## VO2 [C2/m], (001) surface
ML-r2SCAN results
surface energy σ: 0.64 J m⁻²

## In2AsP (110) contacted by NiBi2
ML-r²SCAN with HSE06 band edges results
remark: this method failed a lab check
electron barrier height: 0.02 eV

## DyHBr2 (10-11) [P6_3/mmc]
ML-r²SCAN+rVV10 results
remark: 4f levels left out
ionisation energy: 6.69 eV

## Fe (110) in contact with YTaO4 (010) (M′-fergusonite type)
ML-r²SCAN+rVV10 with HSE06 band edges results
electron barrier height: 1.14 eV

## Ti6SnN3 [I-4c2]
ML-r2SCAN results
resistivity ρ at 300 K: 66 μΩ·cm

## Ba2SrSeO6 [Fm-3m]
ML-r2SCAN results
ε(0): 17.2

## LiBr [Fm-3m]
ML-r2SCAN results
hole eff. mass: 1.38 mₑ

## LiPb (11-20) [R-3m]/MgTiO3 (01-12) [R-3] interface, lattice match 3
ML-r²SCAN+rVV10 with HSE06 band edges results
remark: this method failed a lab check
electron barrier height: 0.89 eV

## Co2MnSi (cobalt manganese silicide) [Fm-3m]
ML-PBEsol results
resistivity ρ at 300 K: 10.6 μΩ·cm

## BiScTe2 (bismuth scandium telluride) [P6_3/mcm]
ML-r²SCAN+rVV10 results
remark: without LO-TO splitting
highest phonon wavenumber at q = 0 (without LO–TO splitting): 246 cm⁻¹

## Ba2Mg2CuP3O11F3 [P2_12_12_1]
ML-r2SCAN results
hole eff. mass: 25.0 mₑ

## PuP2IO8 [C2/m]
ML-r2SCAN results
modulus of rigidity (G): 28.2 GPa